trigonal CdPdSO₆ (P3̄1c) | ML-DFT (r2SCAN) | estimated Eg: 1.85 eV
orthorhombic Sc₃AgIr₃Zn₂ (Amm2) | ML-DFT (r2SCAN) | plasma energy: 3.59 eV